Formula	Space group	Case	Method	Surface formation energy [J/m2]
intermetallic Y$_{3}$Cu$_{2}$Ga$_{3}$	Cmcm	(314) surface plane	ML-r²SCAN	1.24
Er$_{3}$BiS$_{6}$ (erbium bismuth sulfide)	P2$_{1}$/m	(20$\bar{1}$) surface plane	ML-r²SCAN+rVV10	0.71
Sr$_{3}$Pd$_{2}$S (strontium palladium sulfide)	Cmmm	(010) surface plane	ML-r²SCAN	0.38
ThB$_{2}$O$_{5}$	P3$_{1}$21	(10$\bar{1}$1) surface plane	ML-r²SCAN	0.80
α-Se$_{4}$N$_{4}$	-	(010) surface plane	ML-r²SCAN+rVV10	0.19
Ag$_{3}$ScO$_{3}$ (silver scandium oxide)	P$\bar{1}$	(010) surface plane	ML-r²SCAN	0.74
La$_{2}$NiO$_{5}$ (lanthanum nickel oxide)	P2$_{1}$/c	(001) surface plane	ML-r²SCAN	0.81
SrMgTe$_{2}$ (strontium magnesium telluride)	I4/mcm	(001) surface plane	ML-r²SCAN+rVV10	0.53
USc$_{3}$Zr$_{2}$Hf$_{2}$C$_{6}$	P2	(21$\bar{1}$) surface plane	ML-r²SCAN	1.72
YAu8Al4	I4/mmm	(100) surface	ML-r²SCAN	1.01
ordered Pd$_{2}$In$_{0.5}$Al$_{0.5}$	P2$_{1}$/m	(103) surface plane	ML-r²SCAN	1.36
SnIr$_{2}$O$_{6}$ (tin iridium oxide)	Cmmm	(010) surface plane	ML-PBEsol	1.11
intermetallic BaZnBi$_{2}$	I4/mmm	(105) surface plane	ML-r²SCAN+rVV10	0.59
intermetallic Ca$_{6}$HfSc$_{7}$Cu$_{8}$	I$\bar{4}$3m	(411) surface plane	ML-r²SCAN	1.00
Al32Ge15SiS16	P-4	(112) surface	ML-r²SCAN	0.84
Cs$_{2}$C$_{13}$As$_{3}$	P$\bar{3}$	(0001) surface plane	ML-r²SCAN+rVV10	0.16
Ti$_{2}$AlC (titanium aluminum carbide)	P6$_{3}$/mmc	(0001) surface plane	ML-PBEsol	2.18
Sr3GaS4Cl	Pnma	(100) surface	ML-r²SCAN+rVV10	0.66
RuNiLa$_{2}$B$_{2}$N$_{2}$	P$\bar{4}$m2	(112) surface plane	ML-r²SCAN	1.30
YSc$_{2}$Mo$_{2}$O$_{5}$ (yttrium scandium molybdenum oxide)	C2/m	(201) surface plane	ML-r²SCAN	1.28
Fe4Al2O9	P-3c1	(10-10) surface	ML-r²SCAN	1.47
Ba$_{3}$Cu$_{4}$P$_{2}$ (barium copper phosphide)	P$\bar{3}$m1	(10$\bar{1}$2) surface plane	ML-r²SCAN	0.61
intermetallic YFe$_{2}$Ga	Pmma	(001) surface plane	ML-r²SCAN	1.01
intermetallic CuAuZn$_{2}$	Fm$\bar{3}$m	(111) surface plane	ML-r²SCAN	1.19